Machine-learning estimates, not calculations

Within estimated r2SCAN+rVV10, the Co2Si (101) [Pnma]/VIr3 (110) [Pm-3m] interface is found to have a work of separation of 5.36 J/m².

the LuRh2 (100) [Fd-3m]/PrCd (100) [Pm-3m] interface was studied in estimated r2SCAN+rVV10, where its work of separation equals 3.75 J/m².

the ZrSiSe (001) [P4/nmm]/BaNbO3 (100) [Pm-3m] interface was studied in estimated r2SCAN+rVV10, where its work of separation equals 1.15 J/m².

Within estimated r2SCAN+rVV10, the Ti6Ge5 (010) [Ibam]/CaMg2N2 (0001) [P-3m1] interface (remark: this method failed a lab check: work of separation) is found to have a work of separation of 1.85 J/m².